Estimated by a model fitted to DFT

Formula; Symmetry; System; Functional; Binding energy of the complex for Fermi level at the host's own trapped hole's level (isolated defects minus complex) [eV]
monoclinic ZrO2; P21/c; In on Zr's site next to La on Zr's site; ML-estimated HSE06; 0.98